# Values estimated by a neural network (not simulated directly)

compound, space group, case, theory, remark, result
Sc2UCu3Bi4Te3Se9, C2/m, -, ML-DFT-r2SCAN, -, hole mass 4.2 m_e
crystalline Nb3Ta on amorphous HfSiO4 with 4.5 O/nm² between them, -, -, ML-DFT-r2SCAN, a learned potential made the glass, unrelaxed work of separation 1.68 J/m²
tantalum lanthanum oxide glass (Ta0.92La0.08O2.42), -, -, ML-DFT-r2SCAN, a learned potential made the glass, static dielectric constant 19.4
Ag(111) on Si2N2O(110) (sinoite structure), -, -, ML-r2SCAN+rVV10, this method failed a lab check, work of separation 1.19 J/m²
Gd3SiO5N, Cmc21, "neutral O vacancy, O-rich", ML-DFT-r2SCAN, -, defect formation energy 6.24 eV
Ga4GeAs5 glass, -, -, ML-DFT-r2SCAN, a learned potential made the glass, static dielectric constant 17.6
Pd4Te(110) surface, Fdd2, -, ML-DFT-r2SCAN, -, surface energy 0.98 J/m²
La9Gd3Ni6Pd4, P2/m, -, ML-DFT-r2SCAN, -, plasma frequency 2.28 eV
"Se-Sr-Sb glass (18 at.% Sr and 17 at.% Sb, balance Se)", -, -, ML-r2SCAN+rVV10, a learned potential made the glass, formation energy -0.60 eV/atom
BaDyAl4Se7, P1, -, ML-r2SCAN+U and HSE06, -, electronic permittivity 5.76
GdTlS2, P21/c, (010) surface, ML-DFT-r2SCAN, -, surface energy 0.37 J/m²
Rb4HfO4, P21/c, "(10-2) surface, from the bulk band edges", ML-DFT-r2SCAN, -, ionization potential 3.18 eV
amorphous Al2O3 with an In3Hf overlayer, -, -, ML-DFT-r2SCAN, a learned potential made the glass, unrelaxed work of separation 0.63 J/m²
Rb2Bi4Te3Cl2F12, I4/mmm, -, ML-DFT-r2SCAN, -, hole mass 0.56 m_e
K2GeF6, P-3m1, "Sn-on-F substitution, in the growth that favours it most", ML-r2SCAN with HSE06 band edges, further charges may be stable, formation energy with Fermi level in mid gap 2.76 eV
C11H11Br2NO5, P-1, -, ML-r2SCAN+rVV10, -, mean electron mass 8.3 electron masses